Estimates from a network trained on simulations for known or invented materials (not calculations)

With ML-r2SCAN+rVV10 shifted to the HSE06 gap, we obtain for CdH4TeO6 (Pna2_1) a RI (long-wavelength limit) of 1.74.
Calculations on CsRb3K2Sb2 (P3m1) with ML-r2SCAN+rVV10 shifted to the HSE06 gap yield a RI (long-wavelength limit) of 2.58.